Values estimated by a neural network for possibly hypothetical materials (not calculations).

Sr8La3Al3Sn4S21 (space group C2) | ML-r2SCAN+rVV10 and r2SCAN | polaron binding energy for electrons: 89 meV